| Crystal | Symmetry | Method | Hole mass (in the ab plane) [m_e] |
|---|---|---|---|
| Ba5As2O2 | P4/mmm, No. 123 | ML-r²SCAN+rVV10 | 0.40 |
| TiH2I3 | P63/mmc, No. 194 | ML-r²SCAN+U+rVV10 | 3.9 |
| Fr3Mg2Br7 | R-3m, No. 166 | ML-r²SCAN+U+rVV10 | 2.44 |
| SnSb2O6 | P-31m, No. 162 | ML-DFT-r2SCAN | 1.00 |
| strontium fluoride iodide | P4/nmm, No. 129 | ML-r²SCAN+rVV10 | 1.14 |
| K4Ba3H10 | I4/mmm, No. 139 | ML-DFT-r2SCAN | 1.02 |
| KTbS2 | R-3m, No. 166 | ML-r²SCAN+rVV10 | 0.61 |
| Hf3Pd4Te4 | I-42m | ML-DFT-r2SCAN | 0.46 |
| Ta2InAg5F18 | R-3, No. 148 | ML-DFT-r2SCAN | 19.6 |
| NdBiMoO6 | P312, No. 149 | ML-r²SCAN+U | 0.91 |
| Gd2Sr2SbAsO2 | P4mm | ML-DFT-r2SCAN | 0.265 |
| Tl3SCl | P63/mmc, No. 194 | ML-r²SCAN+rVV10 | 0.47 |